{"formula": "Ti5Li2Te10As4", "sg": "P2/m", "xc": "ML-HSE06", "predicted energy gap [eV]": 0.0}
{"formula": "RuB2(110) (Pmmn) contact on MgO(100) (Fm-3m)", "xc": "ML-r²SCAN+rVV10 with HSE06 band edges", "remark": "this method failed a lab check", "Schottky barrier height for electrons [eV]": 3.7}
{"formula": "Bi3GaMo2O12 (bismuth gallium molybdenum oxide)", "sg": "C2/c", "xc": "ML-r2SCAN", "remark": "without LO-TO splitting", "ω_max(Γ) [cm^-1]": 921}
{"formula": "a-SiAlYOxNy (Si:Al:Y = 54:30:16, O:N = 78:22)", "xc": "ML-HSE06", "remark": "a learned potential made the glass", "predicted Eg including tail states [eV]": 4.7}
{"formula": "crystalline Pt on amorphous SiO2", "xc": "ML-r2SCAN", "remark": "a learned potential made the glass; this method failed a lab check", "Φm,eff [eV]": 5.4}
{"formula": "Al3Sc3Si2O5", "sg": "P6_3/mmc", "xc": "ML-TASK", "predicted energy gap [eV]": 0.3}
{"formula": "a-Zr0.12As0.34N0.3H0.24 (density 2.416 g/cm³)", "xc": "ML-r²SCAN+rVV10", "remark": "a learned potential made the glass", "per-atom formation energy [eV per atom]": -0.4}
{"formula": "Mo(110) deposited on 4H-type SiC(11−20)", "xc": "ML-r²SCAN+rVV10 with HSE06 band edges", "Schottky barrier height for electrons [eV]": 1.4}
{"formula": "Ti5Au6Se4 (titanium gold selenide)", "sg": "P-3m1", "case": "(0001) slab", "xc": "ML-r2SCAN", "WF [eV]": 4.7}
{"formula": "Ba3SiS5", "sg": "Pnma", "case": "Sn on Si's site", "xc": "an ML model of the study of a defect (r²SCAN+rVV10, against HSE06's band edges, with one trapped carrier's self-interaction removed)", "remark": "further charges may be stable", "E_form (mid-gap Fermi level, growth conditions favoring the defect) [eV]": 0.2}
{"formula": "Au2O3 (gold(III) oxide)", "sg": "Ia-3", "xc": "ML-HSE06", "electronic part of the relative permittivity (εel)": 6.4}
{"formula": "amorphous Si53Y28Li19 oxide", "xc": "ML-r2SCAN", "remark": "a learned potential made the glass", "zero-frequency dielectric constant": 9}
{"formula": "Ba3CNb2O9", "sg": "P-3m1", "xc": "ML-r2SCAN", "G [GPa]": 70}
{"formula": "PF5", "sg": "Pnma", "xc": "ML-r²SCAN+rVV10", "hole effective mass [m₀]": 15}
{"formula": "NaZnAs (sodium zinc arsenide)", "sg": "P6_3mc", "xc": "ML-r2SCAN", "incompressibility [GPa]": 47}
{"formula": "TiRhSi", "sg": "Pnma", "case": "(100) surface", "xc": "an ML model of the study of adsorption in HSE06 (starting from r²SCAN+rVV10's structures)", "E_ads of CO (HSE06) [eV]": -2.0}
{"formula": "Zn-Ga compound ZnGa2", "sg": "P4/mmm", "case": "(100) slab", "xc": "ML-r2SCAN", "surface formation energy [J m-2]": 0.6}
{"formula": "PbBeBr4 (lead beryllium bromide)", "sg": "P6_3/m", "xc": "ML-HSE06", "electronic part of the relative permittivity (εel)": 4.0}
{"formula": "Ti-W-Ir compound Ti4WIr3", "sg": "P4/mmm", "xc": "ML-r2SCAN", "predicted energy gap [eV]": 0.0}
{"formula": "Fe2ScSbS5", "sg": "P1", "case": "(101) surface", "xc": "ML-RPBE", "N adsorption energy (RPBE) [eV]": 1.1}
{"formula": "RbReO4 (rubidium perrhenate)", "sg": "I4_1/a", "case": "Rb vacancy (V_Rb)", "xc": "an ML model of the study of a defect (r²SCAN+rVV10, against HSE06's band edges)", "remark": "further charges may be stable", "E_form (mid-gap Fermi level, growth conditions favoring the defect) [eV]": 0.9}
{"formula": "LiZnFeCaS4", "sg": "Pc", "case": "(010) surface", "xc": "ML-r2SCAN", "ionization energy [eV]": 5.7}
{"formula": "Pt2SnSe6", "sg": "C2/m", "case": "(110) surface, from the bulk band edges", "xc": "ML-r²SCAN+rVV10", "ionization energy [eV]": 5.5}
{"formula": "Pt(001) deposited on ZrO2-terminated BaZrO3(001)", "xc": "ML-r²SCAN+rVV10 with HSE06 band edges", "Schottky barrier height for electrons [eV]": 2.4}